crystal  space group  method  electrical resistivity at 300 K [μΩ·cm]
hexagonal YFe₃Ir₂  P6/mmm  ML-r2SCAN  48